ML estimates for materials that may not exist (not simulated directly).

[ML-r2SCAN+rVV10 with HSE06 band edges] I4/mmm Bi2O2Se(112) on Fm-3m Rb2Se(110): VBO (Bi2O2Se − Rb2Se) = 0.08 eV
[ML-r2SCAN+rVV10 with HSE06 band edges] loellingite FeAs2(010)/trigonal Ho2O2Se(01-11) heterojunction (remark: 4f levels left out): VBO (FeAs2 − Ho2O2Se) = 0.17 eV
[ML-r2SCAN+rVV10 with HSE06 band edges] rhombohedral PrAlO3(11-20)/cubic ZnS(110) heterojunction (remark: 4f levels left out): VBO (PrAlO3 − ZnS) = -2.06 eV
[ML-r2SCAN+rVV10 with HSE06 band edges] P63/mmc LiNbO2(0001) on Pnma Sr2Sn(101): VBO (LiNbO2 − Sr2Sn) = -1.11 eV
[ML-r2SCAN+rVV10 with HSE06 band edges] tetragonal AlInAs2(001) [zincblende (100)]/tetragonal Cu2ZnSnSe4(001) heterojunction: VBO (AlInAs2 − Cu2ZnSnSe4) = 0.04 eV
[ML-r2SCAN+rVV10 with HSE06 band edges] R-3m LiCoO2(0001) on Pnma LaBO3(100), fit 2: VBO (LiCoO2 − LaBO3) = 1.51 eV
[ML-r2SCAN+rVV10 with HSE06 band edges] rock-salt CdO(100)/α-ZnAl2S4(100) heterojunction: VBO (CdO − ZnAl2S4) = -0.04 eV
[ML-r2SCAN+rVV10 with HSE06 band edges] P-3m1 MgCl2(0001) on P21/c TaON(100): VBO (MgCl2 − TaON) = -1.29 eV
[ML-r2SCAN+rVV10 with HSE06 band edges] tetragonal MnF2(100)/cubic InP(100) heterojunction, fit 2: VBO (MnF2 − InP) = -1.57 eV
[ML-r2SCAN+rVV10 with HSE06 band edges] hexagonal MnTe(10-10)/tetragonal ZnF2(100) heterojunction: VBO (MnTe − ZnF2) = 4.83 eV
[ML-r2SCAN+rVV10 with HSE06 band edges] monoclinic SrBi2O4(100)/hexagonal MoSe2(0001) heterojunction: VBO (SrBi2O4 − MoSe2) = -0.24 eV
[ML-r2SCAN+rVV10 with HSE06 band edges] P2/c LuTaO4(010) on P-4m2 AlInAs2(100) [zincblende (110)], fit 2: VBO (LuTaO4 − AlInAs2) = -4.13 eV
[ML-r2SCAN+rVV10 with HSE06 band edges] orthorhombic KO(110)/monoclinic SrNb2O6(011) heterojunction: VBO (KO − SrNb2O6) = 1.73 eV
[ML-r2SCAN+rVV10 with HSE06 band edges] cubic KZnF3(100)/rock-salt MgO(100) heterojunction: VBO (KZnF3 − MgO) = -1.99 eV
[ML-r2SCAN+rVV10 with HSE06 band edges] hexagonal InGaO3(10-12)/trigonal Mg4Ta2O9(0001) heterojunction: VBO (InGaO3 − Mg4Ta2O9) = -1.12 eV
[ML-r2SCAN+rVV10 with HSE06 band edges] M'-GdTaO4(010)/tetragonal Cu2CdSnS4(001) heterojunction (remark: 4f levels left out): VBO (GdTaO4 − Cu2CdSnS4) = -3.15 eV
[ML-r2SCAN+rVV10 with HSE06 band edges] orthorhombic SnS(100)/orthorhombic OsP2(010) heterojunction, fit 2: VBO (SnS − OsP2) = 0.54 eV
[ML-r2SCAN+rVV10 with HSE06 band edges] P42/mnm MgF2(110) on F-43m BP(111)B: VBO (MgF2 − BP) = -5.58 eV
[ML-r2SCAN+rVV10 with HSE06 band edges] hexagonal CuAlO2(10-10)/rhombohedral Bi2Te2S(0001) heterojunction: VBO (CuAlO2 − Bi2Te2S) = -0.73 eV
[ML-r2SCAN+rVV10 with HSE06 band edges] cubic SrZrO3(100)/orthorhombic Si2N2O(010) heterojunction: VBO (SrZrO3 − Si2N2O) = -0.18 eV
[ML-r2SCAN+rVV10 with HSE06 band edges] Pbam Bi2Al4O9(100) on R3m BaTiO3(11-20): VBO (Bi2Al4O9 − BaTiO3) = 0.53 eV
[ML-r2SCAN+rVV10 with HSE06 band edges] rhombohedral ScCl3(0001)/orthorhombic InVO4(011) heterojunction: VBO (ScCl3 − InVO4) = 0.01 eV
[ML-r2SCAN+rVV10 with HSE06 band edges] trigonal Ag2BaS2(0001)/orthorhombic ZnGeN2(010) heterojunction: VBO (Ag2BaS2 − ZnGeN2) = 0.36 eV
[ML-r2SCAN+rVV10 with HSE06 band edges] perovskite LaLuO3(001)/cubic Si(110) heterojunction: VBO (LaLuO3 − Si) = -3.26 eV
[ML-r2SCAN+rVV10 with HSE06 band edges] orthorhombic RuP2(010)/hexagonal WSe2(0001) heterojunction: VBO (RuP2 − WSe2) = -0.73 eV
[ML-r2SCAN+rVV10 with HSE06 band edges] Pca21 CoAsS(120) on I4/mmm Sr3Ti2O7(001): VBO (CoAsS − Sr3Ti2O7) = 0.15 eV
[ML-r2SCAN+rVV10 with HSE06 band edges] R-3c Ga2O3(0001) on P21/m ZrSe3(001): VBO (Ga2O3 − ZrSe3) = -1.12 eV
[ML-r2SCAN+rVV10 with HSE06 band edges] rhombohedral KPrS2(10-14)/tetragonal Ca4Sb2O(001) heterojunction (remark: 4f levels left out): VBO (KPrS2 − Ca4Sb2O) = -2.19 eV
[ML-r2SCAN+rVV10 with HSE06 band edges] tetragonal MnF2(110)/zinc-blende ZnO(110) heterojunction: VBO (MnF2 − ZnO) = 0.27 eV
[ML-r2SCAN+rVV10 with HSE06 band edges] P21/m ZrSe3(001) on F-43m CdTe(100): VBO (ZrSe3 − CdTe) = -0.67 eV
[ML-r2SCAN+rVV10 with HSE06 band edges] P-3m1 CaO2H2(0001) on P4mm BaTiO3(100): VBO (CaO2H2 − BaTiO3) = -0.83 eV
[ML-r2SCAN+rVV10 with HSE06 band edges] rock-salt LiF(100)/tetragonal CuAlS2(101) heterojunction, fit 3: VBO (LiF − CuAlS2) = -5.05 eV